According to ML-r2SCAN, triniobium aluminide/hafnium silicate (remark: a learned potential made the glass) has a work of adhesion Wad for rigid separation of 1.54 J m⁻². According to ML-r2SCAN, BaPo2Ge2B2PdO13 (C2/c) has a static k value of 14.1. At the ML-r2SCAN+rVV10 with HSE06 band edges level, tetragonal lanthanum oxybromide (001) on an orthorhombic calcium orthostannate (010) substrate shows an Ev(LaOBr) - Ev(Ca2SnO4) of -0.99 eV. According to ML-r2SCAN, amorphous Ge0.38P0.16Te0.22Se0.24 (remark: a learned potential made the glass) has a static dielectric constant of 21.0.